{"formula": "CuSn₆Au₃ (201) surface", "sg": "P4₂/n", "xc": "ML-DFT-r2SCAN", "surface energy σ [J m-2]": 0.52}
{"formula": "Mg₈Hg₁₆Cd₇GeS₃₂ (112) surface", "sg": "I-42m", "xc": "ML-DFT-r2SCAN", "surface energy σ [J m-2]": 0.38}
{"formula": "NiBe (211) surface", "sg": "Pm-3m", "xc": "ML-DFT-r2SCAN", "surface energy σ [J m-2]": 2.66}
{"formula": "MgY₂Te₄ (101) surface", "sg": "I-4", "xc": "ML-DFT-r2SCAN", "surface energy σ [J m-2]": 0.43}
{"formula": "Hf₄Mg₃Rh (100) surface", "sg": "P4/mmm", "xc": "ML-DFT-r2SCAN", "surface energy σ [J m-2]": 1.52}
{"formula": "HfSSe (120) surface", "sg": "P4₂/m", "xc": "ML-DFT-r2SCAN", "surface energy σ [J m-2]": 0.38}
{"formula": "TiTaCo₂ (101) surface", "sg": "P4/mmm", "xc": "ML-DFT-r2SCAN", "surface energy σ [J m-2]": 2.64}
{"formula": "YMgGaO₄ (100) surface", "sg": "Pnma", "xc": "ML-DFT-r2SCAN", "surface energy σ [J m-2]": 1.31}
{"formula": "Ca4Mo4O11", "sg": "P1", "case": "(001) surface", "xc": "ML-DFT-r2SCAN", "surface energy σ [J m-2]": 1.25}
{"formula": "NaHoSe₂ (0001) surface", "sg": "R-3m", "xc": "ML-r2SCAN+rVV10", "surface energy σ [J m-2]": 0.59}
{"formula": "MgAlCu₃Pd (0001) surface", "sg": "R-3", "xc": "ML-DFT-r2SCAN", "surface energy σ [J m-2]": 1.40}
{"formula": "AlMoO4", "sg": "P2/c", "case": "(11-1) surface", "xc": "ML-DFT-r2SCAN", "surface energy σ [J m-2]": 1.02}
{"formula": "MnZr₁₁N₆ (110) surface", "sg": "Cm", "xc": "ML-DFT-r2SCAN", "surface energy σ [J m-2]": 2.07}
{"formula": "Pd2Hf3", "sg": "Cmcm", "case": "(111) surface", "xc": "ML-DFT-PBEsol", "surface energy σ [J m-2]": 1.95}
{"formula": "ordered Ba₀.₅Ca₀.₅HfO₃ (103) surface", "sg": "I4mm", "xc": "ML-DFT-r2SCAN", "surface energy σ [J m-2]": 1.32}
{"formula": "Hf₅Sn₃Ge (10-11) surface", "sg": "P6₃/mcm", "xc": "ML-DFT-r2SCAN", "surface energy σ [J m-2]": 1.63}